Estimates from a network trained on simulations for possibly hypothetical materials.

Within ML-r2SCAN, Zr6BaO13 (space group P-1) is found to have a bulk modulus K of 144 GPa.

Within ML-r2SCAN, H3AsO4 (space group I-42m) is found to have a predicted electronic band gap of 5.0 eV.

Within ML-r2SCAN and r2SCAN+rVV10, BaHgZn3Te5 (space group P213) is found to have a clamped-ion dielectric permittivity ε(∞) of 9.

Within ML-r2SCAN+rVV10, Sr(001) deposited on Ta2O5(111) (remark: this method failed a lab check) is found to have an interface separation energy of 1.6 J/m².

Within ML-RPBE, the (131) surface of RhSc3B7 (space group Cmcm) is found to have an O adsorption energy (RPBE) of -2.3 eV.

Os8WPdHf2Sc4 (space group P4/mmm) was studied in ML-r2SCAN, where its plasma energy ħω_p (r2SCAN) equals 4.2 eV.

Within ML-r2SCAN+D3, amorphous Se43Ge29Sb19Al9 (remark: a learned potential made the glass) is found to have a predicted electronic band gap ignoring tail states of 1.4 eV.

Mg3Na2F8 (space group C2/m) was studied in ML-HSE06, where its clamped-ion dielectric permittivity ε(∞) equals 1.9.

Within ML-r2SCAN with HSE06 band edges, a V_{O} center in InAuSiO4 (space group I-4) (at the chemical potential limit most favorable to the defect) (remark: further charges may be stable) is found to have a formation energy ΔEf with the Fermi level at the center of the bandgap of 2.5 eV.

Within ML-r2SCAN+rVV10 with HSE06 band edges, the ZnGeN2(010)/trigonal Si3N4(10-10) heterojunction is found to have a valence band lineup (film measured from the substrate) of -0.3 eV.

a Cs(100)/SnO2(100) stack was studied in ML-r2SCAN+rVV10 (remark: this method failed a lab check), where its work of separation per unit area equals 1.2 J/m².

The (331) surface of Sm2RuAg (space group Fm-3m) was studied in ML-r2SCAN, where its workfunction equals 3.1 eV.